Formula; Space group; Functional; Onset of direct absorption at 1 per μm [eV]
potassium tin tribromide (KSnBr₃); R-3, No. 148; ML-r2SCAN+rVV10 shifted to the HSE06 gap; 3.64
CaSn₃S₄; I4/mmm, No. 139; ML-r2SCAN+rVV10 shifted to the HSE06 gap; 0.50
CaNi(SeO₄)₂; R-3, No. 148; ML-r2SCAN+U shifted to the HSE06 gap; 5.67
Pb15HfO17; Pmm2; ML-r2SCAN+rVV10 shifted to the HSE06 gap; 2.84
Li₃NiTe₂; P1, No. 1; ML-r2SCAN shifted to the HSE06 gap; 1.45
Li2TlInO4; I-42m; ML-r2SCAN+U shifted to the HSE06 gap; 2.28
BaCa3Ru2Se8; F-43m; ML-r2SCAN+rVV10 shifted to the HSE06 gap; 1.09
SrAgBiF₆; P4₂nm, No. 102; ML-r2SCAN shifted to the HSE06 gap; 5.25
LaSrB₅O₁₀; P2₁/c, No. 14; ML-r2SCAN+U shifted to the HSE06 gap; 7.46
potassium trifluoromanganate (KMnF₃); Cmce, No. 64; ML-r2SCAN+U shifted to the HSE06 gap; 6.14
Cu₂ScV(PO₄)₂(OH)₂; P-1, No. 2; ML-r2SCAN+U shifted to the HSE06 gap; 3.47
GaCrS3; P21/m; ML-r2SCAN+rVV10 shifted to the HSE06 gap; 2.53